## crystalline Hf3Mo–amorphous Al2O3 interface, with 7 interfacial O atoms per nm²
ML-r²SCAN results
remark: a learned potential made the glass; this method failed a lab check
EWF: 3.35 eV

## largely disordered Cr3Zr–amorphous ZrO2 interface, with 7 interfacial O atoms per nm²
ML-r²SCAN results
remark: a learned potential made the glass; this method failed a lab check
EWF: 3.76 eV

## crystalline TaTiN2–amorphous HfSiO4 interface, with 7 interfacial O atoms per nm²
ML-r²SCAN results
remark: a learned potential made the glass; this method failed a lab check
EWF: 5.63 eV

## crystalline AlNb–amorphous ZrO2 interface
ML-r²SCAN results
remark: a learned potential made the glass; this method failed a lab check
EWF: 3.71 eV

## PbSi3–amorphous HfO2 interface, with 4.5 interfacial O atoms per nm²
ML-r²SCAN results
remark: a learned potential made the glass; this method failed a lab check
EWF: 4.00 eV

## Cd3Mg–amorphous HfO2 interface
ML-r²SCAN results
remark: a learned potential made the glass; this method failed a lab check
EWF: 3.46 eV

## Tl3Ta on amorphous ZrO2 with 2 O/nm² between them
ML-r²SCAN results
remark: a learned potential made the glass; this method failed a lab check
EWF: 4.10 eV

## FeNb–amorphous HfO2 interface
ML-r²SCAN results
remark: a learned potential made the glass; this method failed a lab check
EWF: 3.75 eV

## Co3Hf on amorphous HfO2
ML-r²SCAN results
remark: a learned potential made the glass; this method failed a lab check
EWF: 3.89 eV

## LuTa–amorphous ZrO2 interface
ML-r²SCAN results
remark: a learned potential made the glass; this method failed a lab check
EWF: 3.58 eV

## largely disordered LuW–amorphous Al2O3 interface, with 2 interfacial O atoms per nm²
ML-r²SCAN results
remark: a learned potential made the glass; this method failed a lab check
EWF: 3.40 eV

## RhSb–amorphous HfO2 interface
ML-r²SCAN results
remark: a learned potential made the glass; this method failed a lab check
EWF: 4.80 eV

## MgTi–amorphous Al2O3 interface
ML-r²SCAN results
remark: a learned potential made the glass; this method failed a lab check
EWF: 3.43 eV

## crystalline TaWN2–amorphous HfO2 interface
ML-r²SCAN results
remark: a learned potential made the glass; this method failed a lab check
EWF: 4.60 eV

## crystalline Zr3AgN4 on amorphous ZrO2
ML-r²SCAN results
remark: a learned potential made the glass; this method failed a lab check
EWF: 3.77 eV

## crystalline Hf3TiC4–amorphous Al2O3 interface, with 4.5 interfacial O atoms per nm²
ML-r²SCAN results
remark: a learned potential made the glass; this method failed a lab check
EWF: 3.65 eV

## Ir3Ca–amorphous ZrO2 interface
ML-r²SCAN results
remark: a learned potential made the glass; this method failed a lab check
EWF: 3.83 eV

## crystalline Hf3MoC4 on amorphous ZrO2
ML-r²SCAN results
remark: a learned potential made the glass; this method failed a lab check
EWF: 4.01 eV

## Ir3Ta–amorphous SiO2 interface
ML-r²SCAN results
remark: a learned potential made the glass; this method failed a lab check
EWF: 4.56 eV

## largely disordered Be3W on amorphous ZrO2 with 2 O/nm² between them
ML-r²SCAN results
remark: a learned potential made the glass; this method failed a lab check
EWF: 3.81 eV

## largely disordered NbTl–amorphous Al2O3 interface
ML-r²SCAN results
remark: a learned potential made the glass; this method failed a lab check
EWF: 4.00 eV

## crystalline Ta3Zr–amorphous Al2O3 interface
ML-r²SCAN results
remark: a learned potential made the glass; this method failed a lab check
EWF: 3.83 eV

## Zr3Rh–amorphous SiO2 interface
ML-r²SCAN results
remark: a learned potential made the glass; this method failed a lab check
EWF: 3.61 eV

## crystalline Pd3Ni–amorphous ZrO2 interface
ML-r²SCAN results
remark: a learned potential made the glass; this method failed a lab check
EWF: 4.90 eV